# Output of a DFT surrogate (not first-principles results)

compound; method; interfacial energy σ [J/m²]
BeCu/SiGe(110) stack; ML-r2SCAN; 1.2
ScAs/InAs(100) stack; ML-r2SCAN; 0.8
YRh/GaAs(100) stack; ML-r2SCAN; -0.3
MoNi4 on Ge(001); ML-r2SCAN; 0.4
LaRh2 on GaP(001); ML-r2SCAN; -0.3
ScGa/Si(111) stack; ML-r2SCAN; 0.2
Lu/F-terminated diamond(110) stack; ML-r2SCAN; -5.8
PtSn4/F-terminated diamond(100) stack; ML-r2SCAN; -3.3